Estimates, from a fitted model

For each compound: ML-estimated band gap [eV]; ML-estimated thermal conductivity [W/(m K)]; ML-estimated Vickers hardness H_V [GPa]; ML-estimated bulk modulus B [GPa]
Fe$_{0.11}$Cu$_{0.89}$O (iron copper oxide): 1.69 3.97 5.0 140
BaSn$_{0.02}$Ti$_{0.98}$O$_3$ (barium tin titanium oxide): 3.23 3.85 6.8 120
Cu$_{1.85}$Cd$_{1.1}$Sn$_{0.6}$Ge$_{0.4}$S$_{4.1}$: 1.57 1.99 2.74 71
Al$_{0.49}$Mg$_{0.55}$S$_{0.51}$Sb$_{0.45}$: 1.91 5.2 3.00 55
AlV(WO4)2: 1.03 3.86 11.9 190
orthorhombic HNdSiO$_4$ (Pna2$_1$, #33): 6.63 1.99 7.5 110
Bi0.9La0.1Cl3: 3.34 0.449 0.61 19
AgIn(ZrSe$_3$)$_2$: 1.13 0.81 2.22 47
monoclinic CrSn$_3$O$_6$ (chromium tin oxide) (C2/c, #15): 2.08 3.45 5.7 58
AlSb$_{0.98}$P$_{0.02}$: 1.62 26.9 4.07 58
K2In3NaSe6: 2.53 1.09 1.02 25
K$_3$Nb$_2$SbTe$_{11}$: 0.81 0.70 1.11 19
ZnGeN$_{1.5}$As$_{0.5}$: 1.93 10.3 11.1 140
SnH$_5$CI$_{2.5}$Br$_{0.5}$Nb$_2$: 1.42 1.63 1.93 23
CdO$_{0.97}$H$_{0.03}$: 2.50 6.5 3.85 140
Sm0.99Dy0.01BSb2O8: 3.48 4.11 7.2 120
Nd$_{0.06}$Lu$_{0.94}$ScFe$_2$O$_6$: 1.81 4.51 9.8 180
V0.5Na3P0.5S2O2: 2.38 1.40 1.97 32
LaDy1.8Er1.2S6: 2.11 1.27 3.16 78
LiGa$_4$Fe$_2$BiSe$_{10}$: 1.38 1.47 2.57 38
RhSc(FeO3)2: 1.49 6.7 10.8 200
Rb$_2$HoLu$_7$S$_{13}$ (rubidium holmium lutetium sulfide): 2.30 1.70 3.52 55
RbAg$_6$Al$_3$Rh$_{12}$S$_{26}$: 1.21 2.04 4.05 100
Al4GaAgSe8: 2.66 1.14 3.06 44